At the ML-r2SCAN+rVV10 with HSE06 band edges level, the zinc(0001)–corundum-type indium oxide (01−12) interface shows a ΦBn of -0.23 eV.